Estimates, from a fitted model

# ML-estimated bulk modulus [GPa]; ML-estimated Debye temperature [kelvins]; ML-estimated rigidity modulus [GPa]
SrPdGeP3O12: 72 446 41.8
LaZnSe5: 39.2 224 22.7
Yb4Sm3AgSe9S2: 68 214 28.4
Ag0.9Na0.1Cl: 38.0 151 7.4
TbNiP: 118 347 60
Y3AgSbRh3Se11: 76 228 28.7
Ta2SnC: 205 297 84
Ba3Ta0.01Nb0.99MoO8.5 (R-3m, #166): 72 325 39.6
EuAlPd4: 126 252 46.1
Rb0.99Na0.01InSiO4 (P31c, #159): 62 357 31.7
NiRe2 (P63/mmc, #194): 317 424 161
YN6: 50 367 23.9
Al2Ag5: 104 252 33.0
GeGa: 59 291 34.6
CaGeN2: 126 515 64
LaCrAs3: 96 276 44.2